ordered Hf₀.₅Zr₀.₅Co₂Si (P6̄m2) was studied in ML-r2SCAN meta-GGA, where its ΘD equals 470 K. Within ML-r2SCAN+rVV10, BaCaN (R3m) is found to have a ΘD of 178 K.